Values estimated by a neural network for real and hypothetical materials:

C₁₀H₁₀BiBr₅N₂ (space group P-1) by ML-r²SCAN+rVV10 shifted to the HSE06 gap -> zero-frequency electronic birefringence Δn(0) 0.239
NaCdF₃ (space group C2/c) by ML-r²SCAN shifted to the HSE06 gap -> zero-frequency electronic birefringence Δn(0) 0.0072
Rb₂CdAtCl₅ (space group Fmm2) by ML-r²SCAN+rVV10 shifted to the HSE06 gap -> zero-frequency electronic birefringence Δn(0) 0.218
Ge10H13NO (space group P1) by ML-r²SCAN+rVV10 shifted to the HSE06 gap -> zero-frequency electronic birefringence Δn(0) 0.171
Ca₂Mn₂Si₃Ge₃O₁₈ (space group C2/m) by ML-r²SCAN+U shifted to the HSE06 gap -> zero-frequency electronic birefringence Δn(0) 0.083
SrLaInSeS3 (space group Pmc21) by ML-r²SCAN+rVV10 shifted to the HSE06 gap -> zero-frequency electronic birefringence Δn(0) 0.062
BaSO₄ (barium sulfate) (space group P6₄22) by ML-r²SCAN shifted to the HSE06 gap -> zero-frequency electronic birefringence Δn(0) 0.034
Ba₂CoTcSe₆ (space group P-1) by ML-r²SCAN+U shifted to the HSE06 gap -> zero-frequency electronic birefringence Δn(0) 0.69
Ag₂TcBr₆ (space group R-3) by ML-r²SCAN+rVV10 shifted to the HSE06 gap -> zero-frequency electronic birefringence Δn(0) 0.086
Sn3Te2H8N3O4F10 (space group P21/m) by ML-r²SCAN+rVV10 shifted to the HSE06 gap -> zero-frequency electronic birefringence Δn(0) 0.109
Rb₆Ac₃PF₂₀ (space group P-6) by ML-r²SCAN shifted to the HSE06 gap -> zero-frequency electronic birefringence Δn(0) 0.0040
Sr₂BiVO₆ (space group C2/m) by ML-r²SCAN shifted to the HSE06 gap with spin–orbit coupling -> zero-frequency electronic birefringence Δn(0) 0.084